Surrogate-model predictions

C2/m Hf2Te(100) on Fm-3m TaN(100) by ML-predicted r2SCAN+rVV10 => work of separation 2 J/m²
2H-AgAlO$_{2}$ (11$\bar{2}$0)/orthorhombic bismuth vanadate (001) interface by ML-predicted r2SCAN+rVV10 => work of separation 1.38 J/m²
hexagonal titanium (0001)/tetragonal PdHg (101) interface by ML-predicted r2SCAN+rVV10 => work of separation 3.73 J/m²
α2-Ti$_{3}$Al (0001)/bcc lithium (111) interface by ML-predicted r2SCAN+rVV10 => work of separation 1.95 J/m²